Machine-learning estimates, not calculations

ML-r²SCAN+rVV10 predicts that FeB (110) grown on Ti8C5 (01-12) has a work of separation W_sep of 3.5 J m⁻².

ML-r²SCAN+rVV10 gives Cu (111) grown on Li2S (111) (remark: this method failed a lab check: work of separation) a work of separation W_sep of 0.7 J m⁻².

ML-r²SCAN+rVV10 gives Ir (110) grown on NbIr3 (100) a work of separation W_sep of 5.9 J m⁻².

ML-r²SCAN+rVV10 predicts that PdCoO2 (01-15) grown on LaZn5 (0001) has a work of separation W_sep of 3 J m⁻².